These calculated values have been blurred a little, so none is exact.

For the conduction band offset ΔEc (positive if lower in In0.5Ga0.5P) for the junction between Ga0.5In0.5P and GaSb0.125P0.875, strained to GaP0.9375Sb0.0625 (001), the approximate HSE06 with spin–orbit coupling value is 0.1 eV.
We consider In0.0625Al0.5Ga0.4375N/GaN on GaN(10−10), for which the approximate HSE06 with spin–orbit coupling conduction band offset ΔEc (positive if lower in In0.0625Al0.5Ga0.4375N) is about -0.2 eV.
In the case of the junction between InAs and Al0.0625Ga0.9375As0.0625Sb0.9375, strained to GaSb (001), the conduction band offset ΔEc (positive if lower in InAs) from approximate HSE06 with spin–orbit coupling is 0.7 eV.
System: the junction between Ge and Si0.46875Ge0.40625Sn0.125, strained to Ge (001); functional: approximate HSE06 with spin–orbit coupling; conduction band offset ΔEc (positive if lower in Ge): about -0.3 eV.
Estimated conduction band offset ΔEc (positive if lower in Al0.4375Ga0.5625As0.25Sb0.75) for Al0.4375Ga0.5625As0.25Sb0.75/InP0.875Sb0.125 on InP(001) (approximate HSE06 with spin–orbit coupling): about -0.7 eV.
Next is the junction between Ge0.375Si0.625 and Ge0.125Si0.875, strained to Si (001), where approximate HSE06 with spin–orbit coupling puts the conduction band offset ΔEc (positive if lower in Si0.625Ge0.375) at -0.19 eV.
For the junction between Mg0.1875Zn0.8125Se and Ge, strained to Ge (110) (remark: this method failed a lab check: barrier for electrons), the conduction band offset ΔEc (positive if lower in Zn0.8125Mg0.1875Se) at the approximate HSE06 with spin–orbit coupling level of theory is -0.33 eV.
